Estimates, from a fitted model

# ML-estimated high-frequency dielectric constant; ML-estimated shear modulus μ [GPa]; ML-estimated thermal conductivity [W/(cm K)]; ML-estimated volume per atom [Å³]
Pr2EuO4: 4.69 52 0.0218 15.98
Tl0.94Cs0.06Cl: 4.55 8.3 0.00413 30.5
Dy4SnO8: 3.83 75 0.0276 13.83
ZrTe5Au3Cl33: 3.88 5.3 0.0069 29.1
La3ScSn2O10: 4.15 74 0.0249 13.91
Mg3Sc0.04Sb1.98Te0.02: 11.7 15.6 0.0150 26.2
InP0.87Sb0.13: 10.4 31.5 0.114 26.4
NdAlS3: 7.0 41.0 0.0141 20.3
PbZr0.29Ti0.71O3: 5.8 42.5 0.0159 13.28
EuGe2(SO)2: 4.94 25.1 0.0201 19.34
Ba0.36Ru0.64O2: 6.6 34.9 0.0498 14.50
K3Ba3Pb3N7: 6.3 22.5 0.0162 21.8
PtBr2.7I0.3: 6.7 8.7 0.0108 28.8
BaNiI4: 4.72 8.2 0.0058 36.7
Bi2Te0.3S2.7: 16.2 20.0 0.0071 26.4
La3CoBiSe7: 8.4 26.0 0.0071 25.9
MgGeP2: 8.2 32.9 0.215 21.9
NaP2I6Cl: 5.3 6.1 0.0069 36.5
Ni0.9Zn0.1F2: 2.31 45.9 0.062 11.02
Cr1.4Ga0.6O3: 4.67 105 0.071 9.90
Pb2Co0.25Mg0.75WO6 (C2/m): 5.8 54 0.0148 12.87
AlCrF6: 2.19 55 0.053 11.48
CsHICl: 2.84 4.44 0.0059 34.5
Sr3AsN: 7.5 39.7 0.0192 26.0